formula & functional & remark & n-type SBH [eV] \\
\hline
D03 Fe$_{3}$Si(110) on top of α-NdB$_{3}$O$_{6}$(10$\bar{1}$) & ML-r2SCAN+rVV10 with HSE06 band edges & this method failed a lab check; 4f levels left out & 3.5 \\
tetragonal SrNb$_{4}$O$_{6}$(001) on top of orthorhombic PdS$_{2}$(001) & ML-r2SCAN+rVV10 with HSE06 band edges & this method failed a lab check & 0.2 \\
fcc Pt(110) on top of cubic Rb$_{2}$O(111) & ML-r2SCAN+rVV10 with HSE06 band edges & this method failed a lab check & 1.8 \\
C15 NdPt$_{2}$(110) on top of rock-salt MgO(100) & ML-r2SCAN+rVV10 with HSE06 band edges & this method failed a lab check; 4f levels left out & 2.9 \\
I41md NbP(001) on Fm-3m K2Te(111), fit 2 & ML-r2SCAN+rVV10 with HSE06 band edges & this method failed a lab check & -0.1 \\
cubic Sr$_{3}$SnO(100) on top of cubic Li$_{2}$AgSb(100) & ML-r2SCAN+rVV10 with HSE06 band edges & this method failed a lab check & 0.8 \\
P-3m1 ZrTe2(0001) on P-3m1 BaMg2Bi2(0001) & ML-r2SCAN+rVV10 with HSE06 band edges & this method failed a lab check & 1.1 \\
I4/mmm WSi2(110) on F-43m AlSb(111)B, fit 3 & ML-r2SCAN+rVV10 with HSE06 band edges & this method failed a lab check & 1.1 \\
fcc Al(111) on top of monoclinic SrSiO$_{3}$(100) & ML-r2SCAN+rVV10 with HSE06 band edges & this method failed a lab check & 1.8 \\
P4/nmm PaAs2(001) on I-4 ZnIn2Te4(100) & ML-r2SCAN+rVV10 with HSE06 band edges & this method failed a lab check & 0.7 \\
monoclinic Pt$_{6}$Si$_{5}$(001) on top of cubic ZnSe(110) & ML-r2SCAN+rVV10 with HSE06 band edges & this method failed a lab check & 1.0 \\
P-3m1 Sb2Te(0001) on Fm-3m SrO(100) & ML-r2SCAN+rVV10 with HSE06 band edges & this method failed a lab check & 3.7 \\
cubic LuRh$_{2}$(100) on top of tetragonal GeO$_{2}$(110) & ML-r2SCAN+rVV10 with HSE06 band edges & this method failed a lab check & 0.3 \\
cubic ScAs(100) on top of cubic MgS(100), lattice match 2 & ML-r2SCAN+rVV10 with HSE06 band edges & this method failed a lab check & 1.8 \\
orthorhombic Mo$_{2}$C(101) on top of orthorhombic BaAu$_{2}$P$_{4}$(001) & ML-r2SCAN+rVV10 with HSE06 band edges & this method failed a lab check & 0.4 \\
fcc Ag(110) on top of trigonal SrMg$_{2}$N$_{2}$(0001) & ML-r2SCAN+rVV10 with HSE06 band edges & this method failed a lab check & 1.8 \\
hexagonal YGa$_{2}$(11$\bar{2}$0) on top of rock-salt LiF(100) & ML-r2SCAN+rVV10 with HSE06 band edges & this method failed a lab check & 5.0 \\
fcc Au(111) on top of rhombohedral Ba$_{2}$NF(0001) & ML-r2SCAN+rVV10 with HSE06 band edges & this method failed a lab check & 1.6 \\
tetragonal Sn(110) on top of wurtz-stannite Cu$_{2}$CdSiS$_{4}$(110) & ML-r2SCAN+rVV10 with HSE06 band edges & this method failed a lab check & 1.3 \\
cubic SrHg(110) on top of cubic ZnSe(110) & ML-r2SCAN+rVV10 with HSE06 band edges & this method failed a lab check & 0.7 \\
P63/mmc Sr(0001) on C2/m HgCdO2(100) & ML-r2SCAN+rVV10 with HSE06 band edges & this method failed a lab check & -0.2 \\
bcc Na(111) on top of tetragonal Ba$_{2}$ZrO$_{4}$(001) & ML-r2SCAN+rVV10 with HSE06 band edges & this method failed a lab check & 0.8 \\
P-3m1 Ta2C(0001) on P-3m1 MgI2(0001) & ML-r2SCAN+rVV10 with HSE06 band edges & this method failed a lab check & 1.1 \\
P-3m1 PtSe2(0001) on I4/mcm TlInSe2(110) & ML-r2SCAN+rVV10 with HSE06 band edges & this method failed a lab check & 0.9 \\